A fitted model's guesses for real and hypothetical materials (not simulated directly).

Formula  Symmetry  System  Method  Remark  Result
trigonal V2GdRb3O8  P-3m1  at 300 K  ML-r2SCAN meta-GGA  -  phonon thermal conductivity of the isotopically pure crystal 0.93 W/m-K
Pb (111)/La2O3 (0001) interface  -  -  ML-r²SCAN+rVV10  this method failed a lab check  separation work 0.46 J m⁻²